Surrogate-model predictions

Q: What does ML-estimated HSE06 give for In at a site normally held by Hf as a nearest neighbour of Nb occupying one Hf site in monoclinic HfO2?
A: The binding energy in the neutral charge state is 3.52 eV.